# Approximate values from a learned model for real and hypothetical materials

Compound	Symmetry	Method	Result
Be2 O9 Te3 Zn1	Cmmm	ML-r2SCAN+U and HSE06	band strength A of the most intense IR absorption 1884 km/mol
MgPdAu4 intermetallic	Cmmm	ML-r²SCAN	daylight transmission at 10 nm thickness 33.4 %
trigonal MgBr2 (0001)/cubic Ca3PN (100), coincidence cell 4	-	ML-r2SCAN+rVV10	interface dipole potential -0.03 eV
cerium telluride (Ce3Te)	P-1	ML-r²SCAN	abs((N_↑ − N_↓)/(N_↑ + N_↓)) at EF 1.1 %